Estimated by a model fitted to DFT

cubic PdGa (111) covered by tetragonal Nb4O5 (201) / ML-estimated r2SCAN+rVV10 / ideal work of separation (W_sep) 2 J/m^2
Cmcm NiB(111) on P63/mcm Sc5Ge3(10-10) / ML-estimated r2SCAN+rVV10 / ideal work of separation (W_sep) 3.2 J/m^2
Fm-3m PbS(110) on P63/mmc Al5C3N(0001) / ML-estimated r2SCAN+rVV10 / ideal work of separation (W_sep) 0.7 J/m^2
cubic HfRu (100) covered by cubic CoSi (100) / ML-estimated r2SCAN+rVV10 / ideal work of separation (W_sep) 4.6 J/m^2
trigonal MgBe2N2 (0001) covered by cubic BeTe (111)B / ML-estimated r2SCAN+rVV10 / ideal work of separation (W_sep) 0.8 J/m^2
cubic TbAs (100) covered by hexagonal ZrTe (10-10) / ML-estimated r2SCAN+rVV10 / ideal work of separation (W_sep) 0.5 J/m^2
trigonal Ta2N (10-10) covered by rhombohedral Mo3Te4 (01-12) / ML-estimated r2SCAN+rVV10 / ideal work of separation (W_sep) 1.7 J/m^2
orthorhombic YSi (010) covered by rhombohedral Ti2O3 (11-20) / ML-estimated r2SCAN+rVV10 / ideal work of separation (W_sep) 1.5 J/m^2